- LiCeBe2H8 (P-3): ML-HSE predicted direct band gap 3.34 eV
- Rh5Ir4 (I4/mmm, #139): ML-r²SCAN Debye temperature TD 476 K
- Hf3ReN6 (Cmc21): ML-r²SCAN V/N 12.1 Å³/atom
- LuNb2O6 (P2/m, #10): ML-r²SCAN V/N 12.2 Å³/atom
- Nb2NiSe4S2 (C2/m, #12): ML-r2SCAN+rVV10 elastic constant C44 30.5 GPa
- SiNiSn3 (Pnma): ML-r²SCAN interband contribution to ε2 at 0.5 eV 70
- CaO2H2(0001)/SrSi6N8(010) heterointerface: ML-r2SCAN+rVV10 with HSE06 band edges barrier height for electrons going from SrSi6N8 to CaO2H2 -0.15 eV
- Cs2Cu2VF6 (C2/m, #12): ML-r2SCAN+U shifted to the HSE06 gap optical absorption edge at 1 μm⁻¹ (direct transitions only) 2.42 eV
- Sm3AgGeTe7 (P6_3, #173): ML-r2SCAN+rVV10 vibrational free energy at 100 K 10.6 meV/atom
- CsPb2TlF6 (R3, #146): ML-r2SCAN+rVV10 hole effective mass in the ab plane 1.48 m0
- Sm2Be2CO7 (P4mm, #99): ML-r²SCAN conduction-band Fröhlich electron–phonon coupling constant 2.97
- Mn2Cu4Sn2Te7Se (P-1, #2), T = 300 K: ML-r2SCAN+rVV10 median vg (heat carriers) 1.65 km/s